ML estimates for known or invented materials

formula  space group  theory  density-of-states mass m_d* for holes [m0]
In2SnS4  Pnma  ML-r²SCAN  1.9